# Learned estimates of DFT results for materials that may not exist

[ML-r2SCAN+U] BaZnF4 (barium zinc fluoride) (#36): predicted direct band gap = 5.83 eV
[ML-r2SCAN meta-GGA] copper hafnium oxide CuHfO3 (#161): predicted direct band gap = 1.05 eV
[ML-HSE06 hybrid DFT] silver lead plutonium sulfide Ag2PbPuS4 (#148): predicted direct band gap = 1.05 eV
[ML-HSE06+D3] Al2BiAsSe3 (#156): predicted direct band gap = 1.48 eV
[ML-r2SCAN+rVV10] K2TeS3 (potassium thiotellurite) (#14): predicted direct band gap = 2.63 eV
[ML-r2SCAN+U] cadmium nickel oxide Cd4NiO5 (#71): predicted direct band gap = 0.55 eV
[ML-r2SCANh] BaTlAgAs2PbO8 (#2): predicted direct band gap = 3.97 eV
[ML-HSE06 hybrid DFT] SrCa2VF8 (P2/m): predicted direct band gap = 3.92 eV
[ML-r2SCAN meta-GGA] NaCoZnSiS4 (#82): predicted direct band gap = 0.95 eV
[ML-HSE06 hybrid DFT] potassium indium protactinium sulfide KInPaS3 (#63): predicted direct band gap = 1.92 eV
[ML-HSE06 hybrid DFT] Na3Ge3SbSi2O14 (#150): predicted direct band gap = 5.41 eV
[ML-r2SCAN+rVV10] potassium copper indium telluride KCuIn2Te4 (#82): predicted direct band gap = 0.84 eV
[ML-HSE06+D3] Ta3SeBr4Cl3 (#156): predicted direct band gap = 1.69 eV
[ML-r2SCAN meta-GGA] Ag2CaPdF6 (P21/c): predicted direct band gap = 1.70 eV
[ML-HSE06 hybrid DFT] C12H6O2S2 (#11): predicted direct band gap = 2.42 eV
[ML-HSE06 hybrid DFT] GdScH3N (#216): predicted direct band gap = 2.05 eV
[ML-HSE06 hybrid DFT] PbRuO4 (Pbcn): predicted direct band gap = 1.34 eV
[ML-r2SCAN+rVV10] PtH2Cl4 (P-1): predicted direct band gap = 2.13 eV
[ML-HSE06 hybrid DFT] francium sodium zirconium chloride FrNa2ZrCl8 (#2): predicted direct band gap = 2.89 eV
[ML-HSE06 hybrid DFT] Ba2Sr6LaBe4O22 (#25): predicted direct band gap = 2.50 eV
[ML-HSE06 hybrid DFT] C6H18Br2N6Tc (P21/c): predicted direct band gap = 3.62 eV
[ML-GW (G0W0@r2SCAN)] LaGdO2Cl2 (#99): predicted direct band gap = 6.88 eV
[ML-HSE06 hybrid DFT] Mg2MnTeO6 (#225): predicted direct band gap = 2.80 eV
[ML-HSE06 hybrid DFT] Ag2PI2NCl2 (#225): predicted direct band gap = 2.53 eV